We used a machine-learned model to estimate what the named method would give for every value below; these are not calculations or measurements. Some random noise has been added.

In the estimated hybrid DFT (HSE06) description of Sb on O's site next to interstitial Al in alpha-quartz GeO2 (P3121), the complex binding energy for neutral pair from neutral constituents (energy released on pairing) is 2.0 eV.
The Eb (neutral pair from neutral constituents, energy cost of separating the pair) that estimated hybrid DFT (HSE06) assigns to a nearest-neighbor Au_Ca–C_Ca pair in fluorite calcium fluoride is 5.4 eV.
Estimated sequential binding energy (energy with which the preformed neutral cluster holds one further neutral interstitial) for an interstitial Ag atom bound to the Bi3V complex in diamond cubic silicon (Fd-3m, No. 227) (estimated hybrid DFT (HSE06)): 1.9 eV.
What does estimated DFT (r2SCAN) give for the work of separation (relaxed separated slabs minus the joined interface, per unit area, with the impurity on its preferred side) of the TiAl(101)/TaN-ended ε-Fe2N-structured Ta2N(11-21) interface after the addition of 7.8e14 atoms/cm² of Zr (remark: not checked against measurements)? 2.6 J m-2.
In the case of the (Cᵢ + La_Ge) complex in zincblende Si₀.₅Ge₀.₅ (No. 216, chemically ordered alloy), the complex binding energy (energy released on pairing) for neutral pair from neutral constituents from estimated hybrid DFT (HSE06) is about 2.4 eV.
With estimated r²SCAN+rVV10, the relaxed work of adhesion for the interface between Ta(110) and ZrO2(101) (tetragonal zirconia type) containing O at an areal density of 10.3 nm^-2 (remark: this method failed a lab check: a work of adhesion's change between two substrates) is 1.6 J m-2.
In the estimated hybrid DFT (HSE06) description of a complex of a vanadium interstitial defect and a substitutional Mn dopant in Si (silicon), the complex binding energy (neutral defects, > 0 is attractive) is about 3.0 eV.
With exchange and correlation described by estimated hybrid DFT (HSE06), the neutral binding energy (referenced to the two isolated neutral defects, positive if pairing is favoured) for the 1NN complex of an extra O atom on the monolayer with one C atom in place of a host W atom in monolayer WSe2 is 1.4 eV.
Within the estimated hybrid DFT (HSE06) approximation, the neutral binding energy (referenced to the two isolated neutral defects, positive if pairing is favoured) for a vacant W site as a nearest neighbour of one Mo atom in place of a host W atom in monolayer WSe2 takes the value 0.4 eV.
Result for La on Si's site next to Re on Si's site in diamond cubic Si (Fd-3m), estimated hybrid DFT (HSE06) level, pair binding energy (positive = bound) for neutral defects: about 2.5 eV.
The entry for the defect in Ge made by adding an interstitial O atom to a monovacancy with two In substituted in its first shell records the estimated hybrid DFT (HSE06) capture energy (drop in energy on adding one neutral interstitial to the neutral cluster) as 2.0 eV.
The bulk-to-interface transfer energy (dopant energy at the best interface site minus that in the semiconductor) for a single Ti interstitial at the interface that Ge(001) forms with Sc (remark: an idealized interface), according to estimated DFT (r2SCAN), is about -1.3 eV.
The estimated DFT (r2SCAN) segregation energy (energy change on moving the dopant from inside the semiconductor to its most stable interface site) for an interface between PdSi and Ge(111) containing an extra Cr atom between lattice sites (remark: an idealized interface) is -2.2 eV.
